Estimates for ideal, clean interfaces

## film of Au (111) on Mo2C (111)
ML-predicted r2SCAN+rVV10 results
remark: this method has passed no lab check, and failed one on pairs that react
ideal work of separation: 2.8 J/m²